These calculated values have been blurred a little, so none is exact

ferroelectric orthorhombic HfO2, interstitial O directly beside interstitial O by approximate HSE06 → binding energy (positive if they attract) (between neutral defects) -0.33 eV